Estimates from a network trained on simulations

We ran ML-r2SCAN+rVV10 on C6H10NO5As (P-1) and found that its predicted band gap is 4.01 eV.
When O migration by the vacancy mechanism in RaO (Fm-3m) (charge: -2, path: the easiest) is calculated with ML-HSE06 on a learned potential's paths, the migration barrier is 0.78 eV.
When cubic La6Mg25Si2IrRu2 (Fm-3m, no. 225) is calculated with ML-r2SCAN, the predicted band gap is 0.00 eV.
We ran ML-r2SCAN+U on monoclinic Mo5SnO8 (P2_1/c, no. 14) and found that its incompressibility is 135 GPa.
We ran ML-r2SCAN on rhombohedral Bi4Ga3Ni7Zr6La (R3, no. 146) and found that its incompressibility is 117 GPa.
When Pbca ZnSb(100) on Pbam Ca2SnO4(101) is calculated with ML-r2SCAN+rVV10 with HSE06 band edges, the valence band discontinuity ΔE_v (positive if higher in ZnSb) is 3.14 eV.
We ran an ML model of the study of adsorption in HSE06+D4 (starting from r2SCAN+rVV10's structures) on the (001) surface of Mg2Zr7O15 (P21/m) and found that its oxygen adsorption energy E_ads at the HSE06-D4 level is -0.72 eV.
We ran ML-r2SCAN on triclinic Gd2CuSe2O14Te2 (P-1, no. 2) and found that its E_f is -1.66 eV/atom.
When orthorhombic Rh3Cu5Zr2Cl12F18 (Pbam, no. 55) is calculated with ML-r2SCAN+U (remark: without LO-TO splitting), the highest phonon wavenumber at q = 0 (without LO–TO splitting) is 623 1/cm.
We ran ML-RPBE on orthorhombic AuNiSi8(010) (C222, no. 21) and found that its adsorption energy of atomic nitrogen at the GGA-RPBE level is -0.17 eV.
When rhombohedral Eu3LaN3 (R3c, no. 161) is calculated with ML-HSEsol, the predicted band gap is 0.09 eV.
We ran ML-r2SCAN+rVV10 with HSE06 band edges on PdBi2/1L-PdSe2 (remark: this method failed a lab check) and found that its Φ_Bn is 0.62 eV.
We ran ML-r2SCAN+rVV10 with HSE06 band edges on the P-4m2 AlInP2 (100) [zincblende (110)]/Fm-3m CaF2 (111) heterojunction, coincidence cell 2 and found that its valence band discontinuity ΔE_v (positive if higher in AlInP2) is 5.51 eV.
When monoclinic ordered Ti0.5Zr2.5C2(100) (C2/m, no. 12) is calculated with ML-r2SCAN, the r²SCAN ΔE_ads(H) is -1.23 eV.
We ran ML-r2SCAN with hybrid band edges on amorphous BO0.91N0.39/4H-SiC (remark: a learned potential made the glass; this method failed a lab check) and found that its conduction band discontinuity ΔE_c (positive if higher in B1O0.91N0.39) is 3.44 eV.
We ran ML-r2SCAN on a crystalline TaBe/amorphous Al2O3 gate stack (remark: a learned potential made the glass; this method failed a lab check) and found that its effective work function is 3.96 eV.